| Compound | Symmetry | Case | Method | Result |
|---|---|---|---|---|
| Pd$_{8}$Ta$_{27}$C$_{24}$ (0001) | R32 | - | an ML model of the study of adsorption in HSE06 (starting from r2SCAN's structures) | adsorption energy of OH by HSE06 0.6 eV |
| Co$_{2}$NiAl (1 1 0) | Fm-3m | - | ML-DFT-r2SCAN | adsorption energy of NH3 by r2SCAN -0.9 eV |
| SrInGe (10-10) | P6$_{3}$/mmc | - | ML-DFT-r2SCAN | adsorption energy of S by r2SCAN -1.8 eV |
| Sn$_{10}$Ni$_{13}$ (0 1 0) | C2/m | - | an ML model of the study of adsorption in HSE06+D4 (starting from r2SCAN's structures) | adsorption energy of O by HSE06+D4 0.5 eV |
| CeCoCd2 | Cmcm | (010) surface | an ML model of the study of adsorption in HSE06+D4 (starting from r2SCAN's structures) | adsorption energy of CH3 by HSE06+D4 0.3 eV |
| Tl$_{8}$V$_{4}$GeO$_{24}$ (0 1 0) | P-1 | - | ML-DFT-r2SCAN | adsorption energy of H by r2SCAN -1.7 eV |
| CaSi$_{2}$ (20-21) | P6/mmm | - | ML-RPBE | adsorption energy of N by RPBE -0.5 eV |
| RhGaAs (1 0 0) | P2$_{1}$/c | - | ML-DFT-r2SCAN | adsorption energy of O by r2SCAN 0.7 eV |
| Sc$_{2}$PdSb$_{3}$ (2 0 1) | P-4m2 | - | ML-DFT-r2SCAN | adsorption energy of F by r2SCAN -1.9 eV |
| Sc$_{3}$Co$_{6}$Si$_{2}$BIrRh$_{2}$ (1 0 5) | I4mm | - | ML-RPBE | adsorption energy of C by RPBE 1.3 eV |
| La$_{3}$Sc$_{6}$Sb$_{3}$S$_{8}$ (1 0 -1) | Pm | - | ML-RPBE | adsorption energy of O by RPBE -1.1 eV |
| Fe4Cu3I | P4/mmm | (104) surface | ML-BEEF-vdW, on RPBE's structures | adsorption energy of H by BEEF-vdW -0.4 eV |
| MgTi$_{3}$N$_{4}$ (1 1 2) | I4/mmm | - | ML-BEEF-vdW, on RPBE's structures | adsorption energy of H by BEEF-vdW -0.1 eV |
| Hf$_{8}$Al$_{2}$O$_{3}$ (2 0 -1) | C2/m | - | an ML model of the study of adsorption in HSE06 (starting from r2SCAN's structures) | adsorption energy of O by HSE06 -3.1 eV |
| CoAg$_{2}$Sn$_{6}$ (0001) | P-3m1 | - | ML-RPBE | adsorption energy of CH3 by RPBE 1.1 eV |
| HoCo2Si2Ge | P42/m | (110)-oriented surface | ML-RPBE | adsorption energy of CO by RPBE -1.6 eV |
| Ni$_{4}$Zn$_{3}$Sn (1 0 -2) | P2$_{1}$/m | - | ML-BEEF-vdW, on RPBE's structures | adsorption energy of OOH by BEEF-vdW 3.4 eV |
| Zr$_{4}$CoS$_{8}$ (10-11) | R-3m | - | an ML model of the study of adsorption in HSE06 (starting from r2SCAN's structures) | adsorption energy of H by HSE06 0.0 eV |
| Zn$_{2}$BiS (10-10) | P-6m2 | - | ML-RPBE | adsorption energy of CO by RPBE -0.1 eV |
| ordered Zr$_{0.125}$Ti$_{0.875}$N (1 1 0) | Fm-3m | - | ML-DFT-r2SCAN | adsorption energy of F by r2SCAN -2.8 eV |
| Ga2B | Im-3 | (110) surface | ML-RPBE | adsorption energy of O by RPBE -0.5 eV |
| Cu$_{2}$Ti$_{3}$O$_{7}$ (1 1 0) | P-1 | - | ML-RPBE | adsorption energy of CO by RPBE -0.6 eV |
| OsHf | Pm-3m | (110) surface | ML-BEEF-vdW, on RPBE's structures | adsorption energy of N by BEEF-vdW -1.5 eV |
| Ca$_{2}$NiSi$_{3}$ (10-11) | P6/mmm | - | an ML model of the study of adsorption in HSE06 (starting from r2SCAN's structures) | adsorption energy of H by HSE06 -0.7 eV |
| Pt2TcAl | Fm-3m | (110) surface | an ML model of the study of adsorption in HSE06 (starting from r2SCAN's structures) | adsorption energy of N by HSE06 -0.6 eV |
| In$_{2}$SiSb$_{2}$Pt$_{13}$ (1 1 2) | P-4m2 | - | ML-DFT-r2SCAN | adsorption energy of OOH by r2SCAN 3.2 eV |
| LaZr4Cu3O8 | P4/mmm | (100) surface | ML-RPBE | adsorption energy of N by RPBE -0.7 eV |
| YFe$_{5}$Ga$_{2}$ (0 0 1) | I4/mmm | - | ML-RPBE | adsorption energy of H by RPBE -0.4 eV |
| MgAg4Ge8 | I4/mmm | (100) surface | ML-DFT-r2SCAN | adsorption energy of CO by r2SCAN -0.4 eV |
| Sr3Mn9Ge2Bi6As3 | Pmm2 | (001) surface | an ML model of the study of adsorption in HSE06+D4 (starting from r2SCAN's structures) | adsorption energy of H by HSE06+D4 -0.1 eV |
| Re$_{5}$CuC$_{3}$ (1 0 1) | C2/m | - | an ML model of the study of adsorption in HSE06 (starting from r2SCAN's structures) | adsorption energy of H by HSE06 -0.8 eV |
| Ti3NbMn4 | Pmmm | (010) surface | ML-RPBE | adsorption energy of H by RPBE -0.8 eV |